Rough figures, taken from calculations and perturbed at random.

The approximate DFT-r2SCAN number for the transition level (0/2−) above Ev of the complex formed by a Zr substitutional on Sc and a H interstitial defect (Zr_Sc–H_i) in bixbyite Sc2O3 is 4.82 eV.
We consider a film of P21/c As2S3 (010) on F-43m InP (110), for which the approximate r²SCAN+rVV10 with HSE06 band edges conduction band step from InP to As2S3 is about 0.7 eV.
As for a film of Pm-3m Ca3BiN (110) on Pnma LaYO3 (100), the conduction band step from LaYO3 to Ca3BiN with approximate r²SCAN+rVV10 with HSE06 band edges comes out at about -1.04 eV.
Our approximate DFT-HSE06 estimate of the metastable donor level (+/0) above Ev for the complex formed by a N substitutional on O and a Si substitutional on Zr (NO–SiZr) in baddeleyite (ZrO2) is 2.78 eV.
The short answer is that the approximate r²SCAN+rVV10 with HSE06 band edges conduction band step from Rb2PtS2 to GdVO4 for I41/amd GdVO4(100) on Immm Rb2PtS2(011) (remark: 4f levels left out) is -1.21 eV.
Approximate DFT-HSE06 | the complex formed by a Nb substitutional on Ti and a Ti vacancy defect (NbTi–VTi) in antiferrodistortive SrTiO3 (remark: sensitive to the host's soft mode; the perfect host can distort, which the reference lacks; the host may rearrange around Nb_Ti–v_Ti(0); Nb_Ti–v_Ti can rearrange into a lower defect; the host may rearrange around v_Ti(0); v_Ti can rearrange into a lower defect) | Eb (isolated defects minus complex) for neutral pair from neutral constituents | about 1.9 eV
Modelling N on S's site next to Se on S's site in 2H-MoS2 (P63/mmc) with approximate DFT-HSE06, one finds that the Eb (isolated defects minus complex) for neutral pair from neutral constituents is about -0.15 eV.
Within the approximate HSE06 + spin-orbit coupling approximation, the change in electron Schottky barrier height for the Sn-for-Si substitution at plane 5, site 1 (4-fold coordinated by Si) in a-Mo0.33Si0.67-on-Si contact sample 3 takes the value about -0.1 eV.
Entry for the complex formed by a C substitutional on O and an Y substitutional on Zr (CO–YZr) in monoclinic HfZrO4 (Pc, ordered alloy) (remark: the host may rearrange around C_O–Y_Zr(+3)): approximate DFT-HSE06 triple donor level (3+/2+) below Ec = 2.79 eV.
The approximate DFT-r2SCAN prediction for the migration energy (Em) for three-dimensional transport of Mg migration by the interstitial mechanism in ZrO2 (P21/c, monoclinic, charge +2) is about 2.1 eV.
For P-421m AgYTe2(001) on Fd-3m C(100), we find the approximate r²SCAN+rVV10 work of separation per unit area to be about 0.5 J/m².
For monolayer PdS2 on AuIn2(111), approximate r²SCAN+rVV10 gives the energy per unit area to separate the interface into unrelaxed slabs as about 0.07 J/m².
Entry for P-4m2 InGaAs2(001) [zincblende (100)] on Fm-3m MgSe(100): approximate r²SCAN+rVV10 with HSE06 band edges valence band step from MgSe to InGaAs2 = about 1.6 eV.
Approximate DFT-HSE06 puts the metastable transition level (5−/6−) above Ev for the complex formed by a B substitutional on Be and a Li substitutional on Be (BBe–LiBe) in α-BeO (remark: B_Be–Li_Be(-6) can rearrange into a lower defect; some electrons of B_Be–Li_Be(-6) may be the host's own; B_Be–Li_Be(-6) may not be converged) at 8.9 eV.
For reference, the approximate DFT-r2SCAN bulk-to-interface segregation energy ΔE_seg (In0.5Al0.5P bulk reference) for substitutional Fe on the Al, Ga or In site at the In0.5Al0.5P/In0.5Ga0.5P(001) heterointerface (1.55 x 10^14 cm^-2) is -0.08 eV.
The approximate DFT-r2SCAN functional places the upper bound on the 3D migration barrier for Sn-vacancy-assisted migration of Sn-site Ta in rutile SnO2 (charge state -3) at 4.89 eV.
